{"formula": "KSmS2", "sg": "#166", "case": "T = 300 K", "xc": "ML-r2SCAN+rVV10", "phonon thermal conductivity of the isotopically pure crystal [W/(m K)]": 4.8}
{"formula": "Ca3CoTiO6", "sg": "#167", "case": "T = 300 K", "xc": "ML-r2SCAN+U", "phonon thermal conductivity of the isotopically pure crystal [W/(m K)]": 3.4}
{"formula": "K4Rb2Fe3Ge3Te6Se6", "sg": "#5", "xc": "ML-r2SCAN+rVV10", "isotropic average of the lattice thermal conductivity tensor at room temperature without isotopic disorder (phonon Boltzmann equation, r2SCAN meta-GGA) [W/(m K)]": 0.40}
{"formula": "K2ZrO3", "sg": "Cmcm", "xc": "ML-r²SCAN", "isotropic average of the lattice thermal conductivity tensor at room temperature without isotopic disorder (phonon Boltzmann equation, r2SCAN meta-GGA) [W/(m K)]": 2.49}
{"formula": "HfBi3Os2F21", "sg": "#8", "case": "T = 300 K", "xc": "ML-r²SCAN", "phonon thermal conductivity of the isotopically pure crystal [W/(m K)]": 0.85}
{"formula": "CsNiAsO4", "sg": "#148", "case": "T = 300 K", "xc": "ML-r2SCAN+U", "phonon thermal conductivity of the isotopically pure crystal [W/(m K)]": 3.7}
{"formula": "KIrSe2", "sg": "C2/m", "xc": "ML-r2SCAN+rVV10", "isotropic average of the lattice thermal conductivity tensor at room temperature without isotopic disorder (phonon Boltzmann equation, r2SCAN meta-GGA) [W/(m K)]": 6.6}
{"formula": "Mg3SnMo6O16", "sg": "#166", "xc": "ML-r2SCAN+rVV10", "isotropic average of the lattice thermal conductivity tensor at room temperature without isotopic disorder (phonon Boltzmann equation, r2SCAN meta-GGA) [W/(m K)]": 10.1}
{"formula": "Ba2Sr2BeO5", "sg": "#15", "case": "T = 300 K", "xc": "ML-r²SCAN", "phonon thermal conductivity of the isotopically pure crystal [W/(m K)]": 2.30}
{"formula": "Ba2ZrPoO6", "sg": "Fm-3m", "case": "temperature: 300", "xc": "ML-r²SCAN", "isotropic average of the lattice thermal conductivity tensor at room temperature without isotopic disorder (phonon Boltzmann equation, r2SCAN meta-GGA) [W/(m K)]": 2.53}
{"formula": "RbBaTiTaO6", "sg": "P63/mmc", "case": "at 300 K", "xc": "ML-r²SCAN", "phonon thermal conductivity of the isotopically pure crystal [W/(m K)]": 3.8}
{"formula": "SrHfMgSnS7", "sg": "#19", "case": "temperature: 300", "xc": "ML-r²SCAN", "isotropic average of the lattice thermal conductivity tensor at room temperature without isotopic disorder (phonon Boltzmann equation, r2SCAN meta-GGA) [W/(m K)]": 1.07}
{"formula": "Sc2SiSe5", "sg": "#194", "xc": "ML-r2SCAN+rVV10", "isotropic average of the lattice thermal conductivity tensor at room temperature without isotopic disorder (phonon Boltzmann equation, r2SCAN meta-GGA) [W/(m K)]": 4.5}
{"formula": "Rb2Hg3Cl8", "sg": "C2/m", "case": "temperature: 300", "xc": "ML-r2SCAN+rVV10", "isotropic average of the lattice thermal conductivity tensor at room temperature without isotopic disorder (phonon Boltzmann equation, r2SCAN meta-GGA) [W/(m K)]": 0.41}
{"formula": "TbNaTe2", "sg": "#113", "case": "T = 300 K", "xc": "ML-r2SCAN+rVV10", "phonon thermal conductivity of the isotopically pure crystal [W/(m K)]": 2.04}
{"formula": "SrAcGeSb2P5", "sg": "#122", "case": "T = 300 K", "xc": "ML-r²SCAN", "phonon thermal conductivity of the isotopically pure crystal [W/(m K)]": 0.93}
{"formula": "TlTiHF6", "sg": "P1", "case": "at 300 K", "xc": "ML-r²SCAN", "phonon thermal conductivity of the isotopically pure crystal [W/(m K)]": 0.65}
{"formula": "MgCd2O3", "sg": "#9", "xc": "ML-r2SCAN+rVV10", "isotropic average of the lattice thermal conductivity tensor at room temperature without isotopic disorder (phonon Boltzmann equation, r2SCAN meta-GGA) [W/(m K)]": 8.0}
{"formula": "Cr2MoO4", "sg": "#12", "case": "T = 300 K", "xc": "ML-r2SCAN+U", "phonon thermal conductivity of the isotopically pure crystal [W/(m K)]": 31.5}
{"formula": "Zn2CdV2O8", "sg": "Cmce", "xc": "ML-r²SCAN", "isotropic average of the lattice thermal conductivity tensor at room temperature without isotopic disorder (phonon Boltzmann equation, r2SCAN meta-GGA) [W/(m K)]": 2.48}
{"formula": "LiBeSb", "sg": "P63mc", "xc": "ML-r²SCAN", "isotropic average of the lattice thermal conductivity tensor at room temperature without isotopic disorder (phonon Boltzmann equation, r2SCAN meta-GGA) [W/(m K)]": 9.3}
{"formula": "K2Y3Ga3PbO12", "sg": "Pm", "case": "temperature: 300", "xc": "ML-r²SCAN", "isotropic average of the lattice thermal conductivity tensor at room temperature without isotopic disorder (phonon Boltzmann equation, r2SCAN meta-GGA) [W/(m K)]": 3.3}
{"formula": "Ho2O2(CN2)", "sg": "#164", "case": "T = 300 K", "xc": "ML-r2SCAN+U", "phonon thermal conductivity of the isotopically pure crystal [W/(m K)]": 9.3}
{"formula": "Na3Tl6Sb3S4N8", "sg": "#15", "xc": "ML-r2SCAN+rVV10", "isotropic average of the lattice thermal conductivity tensor at room temperature without isotopic disorder (phonon Boltzmann equation, r2SCAN meta-GGA) [W/(m K)]": 0.70}
{"formula": "KSc(SO4)2", "sg": "#6", "case": "T = 300 K", "xc": "ML-r²SCAN", "phonon thermal conductivity of the isotopically pure crystal [W/(m K)]": 1.05}
{"formula": "ordered Y2Se2.5S0.5", "sg": "#12", "case": "T = 300 K", "xc": "ML-r²SCAN", "phonon thermal conductivity of the isotopically pure crystal [W/(m K)]": 2.75}
{"formula": "Sr3Pt2ZrO9", "sg": "#164", "case": "T = 300 K", "xc": "ML-r²SCAN", "phonon thermal conductivity of the isotopically pure crystal [W/(m K)]": 4.1}
{"formula": "Ba2Sr(GdO3)2", "sg": "R-3m", "case": "at 300 K", "xc": "ML-r²SCAN", "phonon thermal conductivity of the isotopically pure crystal [W/(m K)]": 3.4}
{"formula": "BeZnH4O4", "sg": "#47", "xc": "ML-r²SCAN", "isotropic average of the lattice thermal conductivity tensor at room temperature without isotopic disorder (phonon Boltzmann equation, r2SCAN meta-GGA) [W/(m K)]": 6.1}
{"formula": "Rb2GeF6", "sg": "#9", "case": "T = 300 K", "xc": "ML-r²SCAN", "phonon thermal conductivity of the isotopically pure crystal [W/(m K)]": 0.69}
{"formula": "Sr4Al6S12Se", "sg": "I-43m", "case": "at 300 K", "xc": "ML-r²SCAN", "phonon thermal conductivity of the isotopically pure crystal [W/(m K)]": 0.80}
{"formula": "La3B3N2O12", "sg": "P1", "xc": "ML-r²SCAN", "isotropic average of the lattice thermal conductivity tensor at room temperature without isotopic disorder (phonon Boltzmann equation, r2SCAN meta-GGA) [W/(m K)]": 1.90}